Estimates, from a fitted model

Columns: ML-estimated atomic volume Ω [Å^3]; ML-estimated highest phonon frequency ω_max [cm⁻¹]; ML-estimated bulk modulus [GPa]; ML-estimated energy of formation [eV per atom]
Cd2Co12As7: 13.44 320 149 -0.20
Tl2GePbS3.96O0.04: 26.3 414 24.7 -0.47
Na2C29: 9.12 1600 115 0.01
Dy6VO12: 13.54 755 152 -3.65
Cs2TaTlS4: 32.8 424 16.6 -1.22
trigonal BaH8C2S2Br2O4 (P3221, no. 154): 14.76 3114 13.0 -0.95
NaHoNiMoO6: 11.46 824 128 -2.42
Zr4Ir2Nb: 19.57 243 151 -0.62